Values estimated by a neural network for possibly hypothetical materials.

Formula & Space group & Theory & Result \\
\hline
La$_{9}$PIr$_{5}$PtRh$_{2}$ & No. 186 & ML-r2SCAN & Drude plasma frequency 1.99 eV \\
NiFe$_{3}$(VO$_{4}$)$_{6}$ & No. 1 & ML-HSE06 & estimated E$_{gap}$ 1.75 eV \\
Mo(110)/GaN(11$\bar{2}$0) interface & - & ML-r2SCAN+rVV10 with HSE06 band edges & n-type barrier height 1.01 eV \\
Pt with Al in solid solution (650 K) & - & ML-r2SCAN & segregation free energy at grain boundaries (ΔF$_{seg}$) -0.01 eV \\